Ba₂In₃FeCuO₉(131) surface in No. 63
functional: an ML model of the study of adsorption in HSE06 (starting from r2SCAN's structures)
E_ads(H) from HSE06: -1.5 eV